Predictions of a model fitted to DFT (not calculations):

ML-DFT-r2SCAN gives Lu5Ni4Ag in P4/mmm an absorptive part of the interband relative permittivity at 0.5 eV of 41.0.
ML-DFT-r2SCAN gives CuRhAl2 in P4/mmm an absorptive part of the interband relative permittivity at 0.5 eV of 49.